Pd3Pt4 (space group P6/mmm) | ML-r2SCAN meta-GGA | total magnetic moment per atom 0.19 Bohr magnetons per atom
InSc2Sr3NaAs2O5 (space group I-4m2) | ML-r2SCAN meta-GGA | total magnetic moment per atom 0.00 Bohr magnetons per atom
CdPd8K3 (space group R-3m) | ML-r2SCAN meta-GGA | total magnetic moment per atom 0.00 Bohr magnetons per atom
SnCu2Tl2S4 (space group Ibam) | ML-DFT (PBEsol) | total magnetic moment per atom 0.00 Bohr magnetons per atom
SiOS (space group P4/nmm) | ML-r2SCAN meta-GGA | total magnetic moment per atom 0.00 Bohr magnetons per atom
MnTa5Al2 (space group I4/mmm) | ML-r2SCAN meta-GGA | total magnetic moment per atom 0.00 Bohr magnetons per atom
Ca3Y3As4Pt2Rh18 (space group Pmmn) | ML-r2SCAN meta-GGA | total magnetic moment per atom 0.00 Bohr magnetons per atom
ZnK2Br4 (space group Fd-3m) | ML-r2SCAN meta-GGA | total magnetic moment per atom 0.00 Bohr magnetons per atom
Ac12In2Bi4O3 (space group I4/mmm) | ML-r2SCAN+rVV10 | total magnetic moment per atom 0.00 Bohr magnetons per atom
MgSb2F12 (space group P-1) | ML-r2SCAN+U+rVV10 | total magnetic moment per atom 0.00 Bohr magnetons per atom
Cu6Mg2Tl (space group Immm) | ML-r2SCAN meta-GGA | total magnetic moment per atom 0.00 Bohr magnetons per atom
MnCoKRbSe3 (space group P21/c) | ML-r2SCAN meta-GGA | total magnetic moment per atom 0.00 Bohr magnetons per atom